Please note that all values here are machine-learned estimates of the indicated method's results, not actual calculations or measurements. Some random noise has been added.

For reference, the ML-estimated HSE06 binding energy (neutral pair relative to its separate neutral parts, positive if bound) for the 1NN complex of substitutional C with As on the Ge sublattice in Ge is 0.19 eV.
The ML-estimated r2SCAN prediction for the interfacial segregation energy of an extra Hf atom between lattice sites at the interface of SiGe(001) with an overlayer of La (remark: an idealized interface) is -1.43 eV.
System: a complex of a single Si atom replacing Ca and the Ag interstitial at nearest-neighbour separation in fluorite CaF2; functional: ML-estimated HSE06; pairing energy (isolated neutral defects minus neutral pair, positive if bound): 0.3 eV.
With the ML-estimated HSE06 functional, the neutral-pair binding energy (positive when the pair is more stable than its separate neutral parts) for Si substituting for Ga next to the Zr interstitial in zinc-blende GaSb works out to 0.66 eV.
The short answer is that the ML-estimated r2SCAN segregation energy (energy change on moving the dopant from inside the semiconductor to its most stable interface site) for the W_i defect at the boundary between Si(111) and a film of Lu3Si5 (remark: an idealized interface) is -1.6 eV.
Q: What is the ML-estimated HSE06 binding energy (neutral pair relative to its separate neutral parts, positive if bound) for a pair of adjacent defects in ZnTe (F-43m) comprising Bi occupying one Te site and the Br-on-Te substitution? A: 2.1 eV.
Result for Os(0001) in contact with ε-TaN-type TaN(10-11) across an interface containing 1.8e14 atoms/cm² of Zr (remark: this method has passed no lab check, and failed one on pairs that react), ML-estimated r2SCAN+rVV10 level, relaxed film-substrate work of separation: 3.05 J/m2.
The ML-estimated r2SCAN functional places the relaxed separation energy per unit area for Cd(0001)/SiC(110) (zinc blende structure) with 3.1e14 atoms/cm² of S between film and substrate (remark: not checked against measurements) at 0.87 J/m².
The predicted interfacial work of separation (both surfaces relaxed, impurity retained by the one that binds it more strongly) for Bi(0001) on V-ended aluminium diboride-type VB2(0001) with B impurities at 4.1e14 cm⁻² where the two meet (remark: this method has passed no lab check, and failed one on pairs that react), using ML-estimated r2SCAN+rVV10, is about 1.61 J/m².
We consider Cr at an interstitial site in the interfacial region of HfN/Si(111) (remark: an idealized interface), for which the ML-estimated r2SCAN dopant segregation energy (positive if the dopant prefers the semiconductor interior to every interface site) is -0.91 eV.
At the ML-estimated HSE06 level, the binding energy (energy released when two neutral defects form a neutral pair) for Ag substituting for W and a single Pt interstitial side by side in bulk 2H-WSe2 is 2.3 eV.
Note on Ca on the Ge sublattice directly beside Ca on a host lattice site in germanium (remark: all defects neutral): defect-pair binding energy with ML-estimated HSE06 is 2.3 eV.
For the Cu(001)/ζ-Fe2N-type V2C(111) interface with 3.4 atoms of O per square nanometre (remark: this method has passed no lab check, and failed one on pairs that react), the relaxed work of adhesion at the ML-estimated r2SCAN+rVV10 level of theory is 2.0 J/m².
ML-estimated HSE06 predicts the pair binding energy (energy of the isolated neutral defects minus that of the neutral pair) for the 1NN complex of one N atom in an interstitial position with one Sb atom in place of a host O atom in MgO (Fm-3m) to be 1.4 eV.
The entry for Te at a site normally held by Ge at the interface of PdGe on Ge(111) (remark: an idealized interface) records the ML-estimated r2SCAN segregation energy (best interface site versus semiconductor bulk, negative values favour pile-up) as about -2.2 eV.
Note on one F atom in an interstitial position trapped by a vacancy decorated with four C on adjacent substitutional sites in Ge: trap binding energy (last interstitial only, all species neutral, positive if trapped) with ML-estimated HSE06 is about 2.07 eV.
